Calculated results with some random noise added

## GaP (space group F-43m), interstitial Co carrying total charge 0, zinc-blende, unpaired electrons: 1
approximate HSE06 results
remark: The search reached its limit of time before it had tried every likely hop, so a lower path is likelier than usual
migration barrier (in all three dimensions): 0.48 eV

## LaAlO3 (space group R-3c), migration of interstitial Na, rhombohedral, charge +1
approximate r2SCAN results
migration barrier (in all three dimensions): 1.3 eV